To the reader: each result here is what a machine-learned model estimates the named functional would give, not a calculation or measurement. Some random noise has been added.

This section concerns a substitutional Cr atom adjacent to a substitutional Se atom in Si-I, whose complex binding energy for neutral pair from neutral constituents (isolated defects minus complex) in ML-predicted HSE06 is 2.1 eV.
If you need the relaxed separation work for Ag(111) on ε-TaN-structured TaN(10-11) with sulfur impurities at 7.2e14 cm⁻² between them (remark: this method has passed no lab check, and failed one on pairs that react), ML-predicted r2SCAN+rVV10 gives about 1.04 J/m2.
Turning to Bi on Al's site next to Se on O's site in θ-Al2O3 (C2/m), the ML-predicted HSE06 binding energy of the complex (neutral pair from neutral constituents, positive = bound) amounts to 0.1 eV.
The binding energy (positive if they attract) (between neutral defects) that ML-predicted HSE06 assigns to a nearest-neighbor Ru_Ge–Co_i pair in α-quartz GeO2 (P3121) is 4.0 eV.
The value we adopt for the ML-predicted HSE06 binding energy of the complex for neutral pair from neutral constituents (isolated defects minus complex) of the carbon–niobium complex (C_O–Nb_i) in cubic Y2O3 (#206) is 6.1 eV.
The ML-predicted r2SCAN functional places the relaxed work of separation for Cr(110) on Ni2Si(100) with 1.1e15 oxygen atoms per square centimetre trapped beneath the film (remark: not checked against measurements) at 1.1 J/m2.
Method: ML-predicted HSE06; property: pair binding energy (positive = bound) for neutral pair from neutral constituents; structure: interstitial Cr next to interstitial Zr in diamond-cubic Ge (Fd-3m); value: 1.7 eV.
